These calculated values have been blurred a little, so none is exact.

The approximate DFT-r2SCAN number for the segregation energy (from the interior of Si0.25Ge0.75) of the Br interstitial at the interface between the Ge layer and the underlying Si₀.₂₅Ge₀.₇₅(001) (0.79×10¹⁴ per cm²) (remark: the alloy is an ordered stand-in) is 0.0 eV.
The table lists the approximate DFT-HSE06 segregation energy (from the interior of Ge) for Se in place of Ge or Si at the interface of Ge on Si0.25Ge0.75(001) (1.59×10¹⁴ per cm²) (remark: the alloy is an ordered stand-in) as about -0.14 eV.
Property: segregation energy (from the interior of Al0.5Ga0.5As); system: Al- or Ga-site Sn at the Al₀.₅Ga₀.₅As-on-GaAs(001) interface (0.78×10¹⁴ per cm²); approximate DFT-r2SCAN value: about 0.0 eV.
Within approximate DFT-HSE06, the segregation energy (from the interior of Si0.5Ge0.5) for Te in place of Ge or Si at the interface of Si0.5Ge0.5 on Si(111) (1.95×10¹⁴ per cm²) (remark: the alloy is an ordered stand-in) comes to -0.2 eV.
The approximate DFT-r2SCAN result for the segregation energy (from the interior of In0.5Ga0.5As) of Sc in place of Ga or In at the interface of In0.5Ga0.5As on InP(001) (1.43×10¹⁴ per cm²) is -0.1 eV.
We consider Al- or In-site B at the In₀.₅Al₀.₅As-on-InP(001) interface (0.72×10¹⁴ per cm²), for which the approximate DFT-r2SCAN segregation energy (from the interior of In0.5Al0.5As) is -0.3 eV.
For reference, the approximate DFT-r2SCAN segregation energy (from the interior of In0.5Al0.5As) for B in place of Al, Ga or In at the interface of In0.5Al0.5As on In0.5Ga0.5As(001) (0.72×10¹⁴ per cm²) is -0.1 eV.
The value we adopt for the approximate DFT-r2SCAN segregation energy (from the interior of In0.5Al0.5P) of Sn substituting for Al, Ga or In at the In₀.₅Al₀.₅P/In₀.₅Ga₀.₅P(001) interface (0.78×10¹⁴ per cm²) is about -0.07 eV.
For Al- or Ga-site Fe at the Al₀.₅Ga₀.₅As-on-GaAs(001) interface (1.56×10¹⁴ per cm²), the approximate DFT-r2SCAN segregation energy (from the interior of Al0.5Ga0.5As) is about 0.0 eV.
Within the approximate DFT-r2SCAN approximation, the segregation energy (from the interior of Si0.5Ge0.5) for Cu as an interstitial at the interface of Si0.5Ge0.5 on Si(111) (1.95×10¹⁴ per cm²) (remark: another sort of site lies lower; the alloy is an ordered stand-in) takes the value -0.21 eV.
For the segregation energy (from the interior of In0.5Ga0.5As) for O in place of As at the interface of In0.5Al0.5As on In0.5Ga0.5As(001) (1.44×10¹⁴ per cm²), the approximate DFT-HSE06 value is -1.10 eV.
Going by approximate DFT-HSE06, the segregation energy (from the interior of Si0.5Ge0.5) for interstitial O at the Si₀.₅Ge₀.₅/Si(111) interface (1.95×10¹⁴ per cm²) (remark: the alloy is an ordered stand-in) should be 0.0 eV.
Entry for Bi incorporated on Ge or Si sites at the boundary between the Si₀.₅Ge₀.₅ layer and the underlying Si(001) (0.84×10¹⁴ per cm²) (remark: the alloy is an ordered stand-in): approximate DFT-r2SCAN segregation energy (from the interior of Si0.5Ge0.5) = about -0.02 eV.
The approximate DFT-HSE06 data give the segregation energy (from the interior of Si0.5Ge0.5) for Ga incorporated on Ge or Si sites at the boundary between the Si₀.₅Ge₀.₅ layer and the underlying Si(110) (1.19×10¹⁴ per cm²) (remark: the alloy is an ordered stand-in) as about 0.0 eV.
Note that the approximate DFT-HSE06 segregation energy (from the interior of GaN) for Ga- or In-site Sc at the In₀.₂₅Ga₀.₇₅N-on-GaN(0001) interface (2.85×10¹⁴ per cm²) (remark: a nearly equal site gives another shift) is about -0.14 eV.
Applied to Al₀.₂₅Ga₀.₇₅N on GaN(0001) with F incorporated interstitially at the interface (2.85×10¹⁴ per cm²), approximate DFT-HSE06 gives the segregation energy (from the interior of Al0.25Ga0.75N) as about -0.09 eV.
When Sn in place of Ge or Si at the interface of Ge on Si(001) (1.69×10¹⁴ per cm²) is treated with approximate DFT-r2SCAN, the segregation energy (from the interior of Si) is about -0.11 eV.
